Rough figures, taken from calculations and perturbed at random

When an Y–Zr defect pair (Y_{Hf}–Zr_{Hf}) in baddeleyite-type HfO2 is calculated with approximate HSE06, the (0/-) CTL above the VBM is 0.72 eV.
When Li on Ga's site next to Li on Ga's site in wurtzite GaN (P63mc) is calculated with approximate HSE06 (remark: the host may rearrange around Li_Ga–Li_Ga(-1)), the (-/3-) CTL above the VBM is 1.64 eV.
When a Mg–vacancy defect pair (Mg_{Al}–V_{O}) in alpha-Al2O3 (R-3c) is calculated with approximate HSE06 (remark: at or just beyond a band edge in HSE06), the (-/3-) CTL above the VBM is 8.38 eV.
When a C–S defect pair (C_{B}–S_{N}) in BN (F-43m) is calculated with approximate HSE06 (remark: C_B–S_N(0) can rearrange into a lower defect; C_B–S_N(-2) can rearrange into a lower defect; C_B–S_N(-2) has rearranged away from the named sites; C_B–S_N can rearrange into a lower defect), the (0/2-) CTL above the VBM is 5.39 eV.